Approximate values: calculated results with some random noise added.

Property: E_bind (positive = bound) for neutral pair from neutral constituents; system: an Al–La defect pair (Al_Hf–La_Hf) in monoclinic HfO2 (remark: the host may rearrange around Al_Hf–La_Hf(0)); approximate HSE06 value: 2.32 eV.
The value we adopt for the approximate HSE06 E_bind (positive = bound) for (B_Al-Be_Al)^× formed from B_Al^× + Be_Al^× of a B–Be defect pair (B_Al–Be_Al) in wurtzite AlN (P63mc, #186) is about 0.63 eV.
As for In0.125Al0.875As0.5625Sb0.4375/In0.625Al0.375As on InP(110), the CBO (In0.625Al0.375As − In0.125Al0.875As0.5625Sb0.4375) with approximate HSE06+SOC comes out at about -0.40 eV.
The approximate r2SCAN segregation energy at the most favorable site for the Al host with Ga solute at T = 450 K is about -0.14 eV.
